Learned estimates of DFT results for materials that may not exist:

Q: What does ML-r2SCAN+rVV10 give for Fm-3m TiN(100) on R-3m CuRhO2(11-20)?
A: The shortest distance across is 1.90 Å.